Values estimated by a neural network for real and hypothetical materials (not first-principles results).

| Compound | Symmetry | Theory | Work function [eV] |
|---|---|---|---|
| Co7Ga3(20-1) | C2/m | ML-r2SCAN | 4.6 |